Machine-learning estimates, not calculations

compound & method & remark & work of separation [J m-2] \\
\hline
Cmcm BaPd(010)/P4/nmm NdOCl(001) stack & surrogate r2SCAN+rVV10 & this method failed a lab check: work of separation & 0.39 \\
interface between NiAl(110) and GeO$_2$(110) (rutile structure) & surrogate r2SCAN+rVV10 & this method failed a lab check: a work of adhesion's change between two substrates & 1.43 \\
P6$_3$/mmc Nb$_4$AlC$_3$(0001)/Fd$\bar{3}$m Co$_3$O$_4$(111) stack & surrogate r2SCAN+rVV10 & this method failed a lab check: work of separation & 5.06 \\
Pnma Pt2Ge3(100) on P-3m1 SrMg2Bi2(10-11) & surrogate r2SCAN+rVV10 & this method failed a lab check: work of separation & 1.29 \\
Pm$\bar{3}$m ZrRu(111)/Fm$\bar{3}$m TiC(100) stack & surrogate r2SCAN+rVV10 & - & 3.11 \\
Pca2$_1$ CoAsS(010)/F$\bar{4}$3m CuBr(100) stack & surrogate r2SCAN+rVV10 & - & 0.92 \\
Fd$\bar{3}$m HfW$_2$(111)/Im$\bar{3}$m Ra(110) stack & surrogate r2SCAN+rVV10 & - & 2.03 \\
P4$_2$/mnm IrO$_2$(110)/Pca2$_1$ ZrO$_2$(100) stack & surrogate r2SCAN+rVV10 & this method failed a lab check: work of separation & 1.83 \\
P4$_2$/mnm Ti$_2$N(110)/Fm$\bar{3}$m NaBr(110) stack & surrogate r2SCAN+rVV10 & this method failed a lab check: work of separation & 0.72 \\
I4/mmm In(101)/I4$_1$/a ZrGeO$_4$(001) stack & surrogate r2SCAN+rVV10 & this method failed a lab check: work of separation & 0.51 \\
R-3c Fe2O3(01-12) on R-3 MgTiO3(01-12) & surrogate r2SCAN+rVV10 & - & 2.93 \\
Cccm SrGa$_2$Te$_4$(010)/R3m InSe(0001) stack & surrogate r2SCAN+rVV10 & - & 0.24 \\